Surrogate-model predictions

ML-r²SCAN+rVV10 predicts that CuZn(110)/BN(110) (zinc blende type) (remark: this method failed its lab check) has a reversible work per unit area to separate the interface into two free surfaces of 1.07 J/m².
ML-r²SCAN+rVV10 gives BaAg5(10-10) deposited on Te(10-10) (remark: this method failed a lab check: work of separation) a work per unit area to separate the interface into two free surfaces of 1.58 J/m².
ML-r²SCAN+rVV10 predicts that cubic CuI(100) deposited on InN(11-20) has a work per unit area to separate the interface into two free surfaces of 0.99 J/m².
ML-r²SCAN+rVV10 predicts that Na(110)/rutile-structured IrO2(100) (remark: this method has passed no lab check, and failed one on pairs that react) has a reversible work per unit area to separate the interface into two free surfaces of 2.31 J/m².
ML-r²SCAN+rVV10 gives LaN(100) deposited on BaSb2O6(10-12) a work per unit area to separate the interface into two free surfaces of 1.48 J/m².
ML-r²SCAN+rVV10 gives SmRh(110) deposited on Pt2B(0001) a work per unit area to separate the interface into two free surfaces of 3.4 J/m².
ML-r²SCAN+rVV10 gives Pm-3m SrMg(100) on P42/mnm SnO2(100) (remark: this method failed a lab check: work of separation) a work per unit area to separate the interface into two free surfaces of 2.55 J/m².
ML-r²SCAN+rVV10 gives Pm-3m YAg(100) on Pnma PdGe(011) a work per unit area to separate the interface into two free surfaces of 3.1 J/m².
ML-r²SCAN+rVV10 gives Fe(110)/V-terminated cubic perovskite-structured SrVO3(001) (remark: this method has passed no lab check, and failed one on pairs that react) a reversible work per unit area to separate the interface into two free surfaces of 2.37 J/m².
ML-r²SCAN+rVV10 predicts that V3Si(111) deposited on Pm(0001) has a work per unit area to separate the interface into two free surfaces of 3.33 J/m².
ML-r²SCAN+rVV10 gives YB2(10-10) deposited on Al4C3(0001) (remark: this method failed a lab check: work of separation) a work per unit area to separate the interface into two free surfaces of 3.66 J/m².
ML-r²SCAN+rVV10 predicts that PdAs2(111) deposited on Ge4As2Te7(0001) (remark: this method failed a lab check: work of separation) has a work per unit area to separate the interface into two free surfaces of 0.9 J/m².
ML-r²SCAN+rVV10 gives Pt(100) deposited on PdTe(0001) a work per unit area to separate the interface into two free surfaces of 2.94 J/m².
ML-r²SCAN+rVV10 predicts that Ti2C(111) deposited on LaRu2(111) has a work per unit area to separate the interface into two free surfaces of 3.04 J/m².
ML-r²SCAN+rVV10 gives TaB2(10-11) deposited on Cu3Ge(001) a work per unit area to separate the interface into two free surfaces of 2.44 J/m².
ML-r²SCAN+rVV10 gives Ti(0001) on HfSi2(111) (C49 structure) (remark: this method has passed no lab check, and failed one on pairs that react) a reversible work per unit area to separate the interface into two free surfaces of 4.35 J/m².
ML-r²SCAN+rVV10 predicts that PdCu3(100) deposited on Ti(0001) has a work per unit area to separate the interface into two free surfaces of 4.72 J/m².
ML-r²SCAN+rVV10 predicts that Pd7Se2(001) deposited on KSmS2(10-14) (remark: this method failed a lab check: work of separation) has a work per unit area to separate the interface into two free surfaces of 1.02 J/m².
ML-r²SCAN+rVV10 gives TiSi2(001) (Fddd) deposited on CaBr2(100) (remark: this method failed a lab check: work of separation) a work per unit area to separate the interface into two free surfaces of 0.58 J/m².
ML-r²SCAN+rVV10 predicts that Nb5Se4(110) deposited on SrGa4(103) has a work per unit area to separate the interface into two free surfaces of 1.04 J/m².
ML-r²SCAN+rVV10 gives MgSiAs2(100) deposited on MnPS3(001) a work per unit area to separate the interface into two free surfaces of 0.38 J/m².
ML-r²SCAN+rVV10 predicts that P42/mnm IrO2(110) on Pmn21 Cu2CdGeS4(010) (remark: this method failed a lab check: work of separation) has a work per unit area to separate the interface into two free surfaces of 1.48 J/m².
ML-r²SCAN+rVV10 gives ScAl3(110) deposited on Mg2Sn(110) (remark: this method failed a lab check: work of separation) a work per unit area to separate the interface into two free surfaces of 1.41 J/m².
ML-r²SCAN+rVV10 gives MgTiO3(0001) deposited on AlF3(10-11) a work per unit area to separate the interface into two free surfaces of 0.74 J/m².